{"formula": "orthorhombic ScMoFe", "sg": "Imma, #74", "case": "(211) face", "xc": "ML-RPBE", "RPBE Ead(OH) [eV]": -1.90}
{"formula": "rhombohedral (HXe)(BO)", "sg": "R3m, #160", "xc": "ML-r2SCAN+rVV10", "effective mass of electrons [m_e]": 0.53}
{"formula": "orthorhombic AgTaWS4", "sg": "Cmcm, #63", "xc": "ML-r2SCAN+rVV10", "formation enthalpy [eV atom⁻¹]": -0.85}
{"formula": "P2/c LuTaO4(010) on P-3m1 MgCl2(0001)", "xc": "ML-r2SCAN+rVV10 with HSE06 band edges", "valence-band edge of LuTaO4 above that of MgCl2 [eV]": 0.24}
{"formula": "amorphous Zn76S20Te4 oxide", "xc": "ML-r2SCAN+rVV10", "remark": "a learned potential made the glass", "ΔEf [eV atom⁻¹]": -1.74}
{"formula": "orthorhombic GeS", "sg": "Pnma, #62", "case": "(112) face, from the bulk band edges", "xc": "ML-r2SCAN+rVV10", "ionisation energy [eV]": 5.33}
{"formula": "monoclinic LiRhCl3", "sg": "C2/c, #15", "case": "T = 300 K", "xc": "ML-r2SCAN+U+rVV10", "phonon thermal conductivity of the isotopically pure crystal [W/(m K)]": 2.01}
{"formula": "orthorhombic LaBiO2Cl", "sg": "Cmcm, #63", "xc": "ML-G0W0 with spin-orbit coupling", "estimated band gap [eV]": 2.70}
{"formula": "amorphous Pb17In19Te45Se19", "xc": "ML-r²SCAN", "remark": "a learned potential made the glass", "static dielectric constant": 29.0}
{"formula": "Sr6Pd5O15", "sg": "C2", "case": "F on O's site", "xc": "ML-HSE", "remark": "further charges may be stable", "charge-state transition level (+1/0) referenced to the VBM [eV]": 1.24}
{"formula": "Ta2RhMo3Al2", "sg": "Pn-3m", "case": "(321) surface", "xc": "ML-r²SCAN", "γ_surf [J m-2]": 2.85}
{"formula": "rhombohedral ErOF", "case": "Li_i defect", "xc": "an ML model of the study of a defect (r2SCAN, against HSE06's band edges)", "remark": "further charges may be stable", "energy of formation of the defect with the Fermi energy at the gap centre, in the growth limit that favours it [eV]": -0.41}